a-SiMgBOxNy (Si:Mg:B = 67:22:11, O:N = 62:38) | ML-r2SCAN with HSE06's shift (remark: a learned potential made the glass; this method failed a lab check) | estimated Tauc bandgap E_g 5.33 eV
TiCu/a-ZrO2 gate stack | ML-DFT-r2SCAN (remark: a learned potential made the glass; this method failed a lab check) | effective work function (EWF) 3.83 eV